# Output of a DFT surrogate (not simulated directly)

1. B6 Ga1 Mg1 [No. 11]: ML-r²SCAN ε_elec from r2SCAN 10
2. Cs2NaBiF6 [Fm-3m]: ML-HSE06 ε_∞ 2.3
3. KNaMgSnSe4 [P21]: ML-HSEsol ε_∞ 4.5
4. Al1 F7 Se1 [No. 62]: ML-r²SCAN ε_elec from r2SCAN 2.2
5. Ag1 Nb1 Rb2 S4 [No. 70]: ML-HSE06 ε_∞ 3.9
6. InGa3N4 [P3121]: ML-r²SCAN ε_elec from r2SCAN 6.1
7. Co2 O7 Pr2 [No. 227]: ML-HSE06, on the structure from r2SCAN+U ε_∞ 8.0
8. VGaNi2MoO8 [R-3]: ML-r2SCAN+U and HSE06 ε_∞ 5.6
9. Ga2 S1 Si1 [No. 122]: ML-HSE06 ε_∞ 10
10. Cs6Li4Be2Zn3I20 [Fd-3m]: ML-r²SCAN ε_elec from r2SCAN 3.6
11. SrPoO3 [Pbcm]: ML-HSE06 ε_∞ 4.0
12. O6 Rb2 Te1 Ti1 [No. 146]: ML-HSE06 ε_∞ 3.2
13. Ca1 F7 Na4 O1 Zn1 [No. 221]: ML-r2SCANh ε_∞ 2.0
14. Ge1 Se4 Sn1 Sr2 [No. 8]: ML-r²SCAN ε_elec from r2SCAN 9
15. Ba3 Nb1 O7 P1 [No. 107]: ML-HSE06 ε_∞ 3.8
16. LaAg3SnCl3F7 [P-1]: ML-r²SCAN ε_elec from r2SCAN 3.0
17. Li1 Lu1 Sn1 [No. 216]: ML-HSE06 ε_∞ 14
18. I1 Li6 O5 P1 [No. 216]: ML-r²SCAN ε_∞ 2.9
19. C1 La1 O4 Sn1 [No. 1]: ML-r²SCAN ε_elec from r2SCAN 4.3
20. O6 P4 Se4 [No. 120]: ML-r²SCAN ε_elec from r2SCAN 3.2
21. Ba2 Nb1 O6 Sc1 [No. 225]: ML-HSE06 ε_∞ 4.5
22. Gd2Ti2O5S2 [I4/mmm]: ML-r2SCANh ε_∞ 5.8
23. Be21 Mg4 Se32 Zn7 [No. 1]: ML-r²SCAN ε_elec from r2SCAN 5.6
24. F6 Sn1 Zn1 [No. 19]: ML-HSE06 ε_∞ 2.2
25. CsCu3Se2 [C2/m]: ML-HSE06 ε_∞ 6.7
26. As2 Mg2 O7 [No. 86]: ML-r²SCAN ε_∞ 3.1
27. Cu1 Ge1 S7 Y3 [No. 173]: ML-HSE06 ε_∞ 6.6
28. CsNbS2 [R3m]: ML-r²SCAN ε_elec from r2SCAN 11
29. B1 F16 Mg6 Rb1 [No. 2]: ML-HSE06 ε_∞ 1.9
30. RbLiS [P4/nmm]: ML-r²SCAN ε_∞ 3.5
31. Mg1 S4 Sb2 [No. 166]: ML-r2SCAN and r2SCAN+rVV10 ε_∞ 10
32. B6 Bi5 S30 Sc9 [No. 7]: ML-r2SCAN and r2SCAN+rVV10 ε_∞ 7.8